{"compound": "rhombohedral Ba3ScRhO6", "space_group": "R-3c", "method": "ML-r²SCAN", "hole mass [m_e]": 4.4}
{"compound": "glassy Ga0.4In0.33Zr0.16Hf0.11O1.64", "method": "ML-r2SCAN+rVV10", "remark": "a learned potential made the glass", "density [g/cm³]": 6.35}